Machine-learning estimates, not calculations

Formula & Functional & Remark & Work of separation [J/m²] \\
\hline
Zn(0001) on a δ-MoN-structured MoN(0001) substrate & surrogate r2SCAN+rVV10 & this method has passed no lab check, and failed one on pairs that react & 1.97 \\
Fm-3m HfO2(111) on Fm-3m LiI(111) & surrogate r2SCAN+rVV10 & - & 0.58 \\
film of cubic CoSi2(110) on rhombohedral Ga2O3(01-12) & surrogate r2SCAN+rVV10 & this method failed a lab check: work of separation & 1.83 \\
film of hexagonal Hf2S(10-12) on TaN(10-10) [P-6m2] & surrogate r2SCAN+rVV10 & - & 3.29 \\
film of cubic ZnAl2O4(111) on rhombohedral InF3(01-12) & surrogate r2SCAN+rVV10 & - & 1.26 \\
film of trigonal MgI2(0001) on orthorhombic InS(010) & surrogate r2SCAN+rVV10 & - & 0.2 \\
film of orthorhombic TiGe2(111) on cubic YPd3(100) & surrogate r2SCAN+rVV10 & - & 3.14 \\
film of orthorhombic Ag3Sn(001) on cubic La(100) & surrogate r2SCAN+rVV10 & - & 2.19 \\
film of tetragonal Ta2Ni(101) on tetragonal BaTiO3(210) & surrogate r2SCAN+rVV10 & this method failed a lab check: work of separation & 2.76 \\
Pd(001) on a FeB-structured TiSi(110) substrate & surrogate r2SCAN+rVV10 & this method has passed no lab check, and failed one on pairs that react & 4.12 \\
Imm2 Cu2GeTe3(010) on Fm-3m CaO(100) & surrogate r2SCAN+rVV10 & this method failed a lab check: work of separation & 0.38 \\
film of orthorhombic Zn2SnO4(001) [spinel (100)] on cubic CuI(100) & surrogate r2SCAN+rVV10 & - & 0.94 \\
film of tetragonal NbAs(001) on tetragonal SrMoO4(001) & surrogate r2SCAN+rVV10 & this method failed a lab check: work of separation & 1.88 \\
film of tetragonal K2PtCl4(001) on monoclinic ScTaO4(11-1) & surrogate r2SCAN+rVV10 & - & 0.26 \\
Ce(111) on a rhombohedral oxyfluoride-structured YOF(0001) substrate & surrogate r2SCAN+rVV10 & this method failed a lab check: a work of adhesion's change between two substrates & 0.8 \\
film of hexagonal Mg(10-10) on orthorhombic TiGe2(111) & surrogate r2SCAN+rVV10 & - & 1.54 \\
film of tetragonal Ta2Ni(110) on cubic CoSi2(111) & surrogate r2SCAN+rVV10 & - & 4.54 \\
Fm-3m KCl(110) on P6/mmm Li3N(10-10) & surrogate r2SCAN+rVV10 & - & 0.35 \\
film of tetragonal NbP(001) on trigonal ZrSe2(0001) & surrogate r2SCAN+rVV10 & this method failed a lab check: work of separation & 2.11 \\
film of cubic TaC(100) on hexagonal Re(0001) & surrogate r2SCAN+rVV10 & - & 3.64 \\
film of orthorhombic YGe3(010) on orthorhombic PtGe(001) & surrogate r2SCAN+rVV10 & - & 2.43 \\
film of β-TeO3(01-12) on chalcopyrite CuBS2(101) & surrogate r2SCAN+rVV10 & - & 1.83 \\
film of orthorhombic Y3Ge5(010) on rhombohedral MgB9N(01-15) & surrogate r2SCAN+rVV10 & this method failed a lab check: work of separation & 2.84 \\
film of tetragonal Ta3B2(100) on tetragonal VNi3(101) & surrogate r2SCAN+rVV10 & - & 6.02 \\
CuPd(110) on a C40-structured TaSi2(10−11) substrate & surrogate r2SCAN+rVV10 & this method has passed no lab check, and failed one on pairs that react & 3.95 \\
film of tetragonal NbPd3(112) on cubic YbHg(110) & surrogate r2SCAN+rVV10 & - & 2.88 \\
film of cubic TbHg(110) on monoclinic Cu2GeS3(010) & surrogate r2SCAN+rVV10 & this method failed a lab check: work of separation & 2.17 \\
film of orthorhombic La3TaO7(110) on cubic Li2S(111) & surrogate r2SCAN+rVV10 & - & 1.41 \\
film of monoclinic SrBiO3(010) on hexagonal MoTe2(0001) & surrogate r2SCAN+rVV10 & - & 0.45 \\
Mg(0001) on Pd-ended PdCoO2(0001) (delafossite structure) & surrogate r2SCAN+rVV10 & this method has passed no lab check, and failed one on pairs that react & 3.84 \\
film of body-centered cubic Mo(110) on hexagonal LiO(10-12) & surrogate r2SCAN+rVV10 & this method failed a lab check: work of separation & 6.77 \\
film of orthorhombic K2PtS2(001) on rhombohedral SbI3(10-11) & surrogate r2SCAN+rVV10 & - & 0.34 \\